# Properties predicted by machine learning for possibly hypothetical materials (not first-principles results)

1. Pd(001) coating on TaSi2(10−11) (C40 type): ML-r²SCAN+rVV10 (remark: this method failed a lab check) separation work 4.5 J m⁻²
2. Pt(111) on HfC(110) (rock salt structure): ML-r²SCAN+rVV10 (remark: this method failed a lab check) separation work 5.0 J m⁻²